Q: What does ML-r2SCAN+rVV10 give for trigonal DyAlBr₆ (P312)?
A: The hole effective mass is 2.82 mₑ.

Q: What does ML-r2SCAN with HSE06's shift give for melt-quenched amorphous Al-B-La-O-N (cation ratio Al:B:La = 56:29:15, N/(N+O) = 0.5) (remark: a learned potential made the glass; this method failed a lab check)?
A: The estimated optical gap E_opt from Tauc extrapolation is 4.47 eV.

Q: What does ML-r2SCAN+rVV10 give for monoclinic Ho(ClO₃)₃ (P2₁/c)?
A: The average electron effective mass is 4.7 mₑ.

Task: estimate the ML-HSE06 on a learned potential's paths result for V_S migration in rhombohedral Ce₆Cu₃Ni₃Se₄S₁₂ (R-3m) (ion charge: -2, path: the easiest).
Answer: Em 1.00 eV